Surrogate-model predictions for real and hypothetical materials

With ML-r2SCAN with HSE06 band edges, we obtain for lithium substituting for strontium in B$_{6}$CaHfO$_{18}$Sr$_{6}$ (R$\bar{3}$) (remark: further charges may be stable) an acceptor ionization energy (0/-) of 1.70 eV.
Calculations on antisite zinc on the phosphorus sublattice in LiZnP (lithium zinc phosphide) (P4/nmm) with ML-r2SCAN with HSE06 band edges (remark: further charges may be stable) yield an acceptor ionization energy (0/-) of 0.95 eV.
Calculations on Al on Si's site in CaSi(BO3)2 (R-3) with ML-r2SCAN with HSE06 band edges (remark: further charges may be stable) yield an acceptor ionization energy (0/-) of 1.73 eV.
With ML-r2SCAN with HSE06 band edges, we obtain for zirconium substituting for lutetium in Lu$_{2}$Sn$_{2}$O$_{7}$ (lutetium stannate) (Fd$\bar{3}$m) (remark: further charges may be stable) an acceptor ionization energy (0/-) of 4.25 eV.